A fitted model's guesses for materials that may not exist.

ML-HSE06+SOC predicts that the interface of In0.1875Al0.25Ga0.5625As0.375P0.625 with Ga0.3125Al0.6875As, (001) orientation, at the in-plane lattice constant of AlAs0.875Sb0.125 (remark: this method failed a lab check) has a hole barrier from the first layer into the second of 0.04 eV.